At the ML-r2SCAN and r2SCAN+rVV10 level, K₂SmGdS₄ (space group R-3m, No. 166) shows an optical index n of 2.15.

According to ML-r2SCAN, RaAg₆F₈ (space group R-3, No. 148) has an optical index n of 1.88.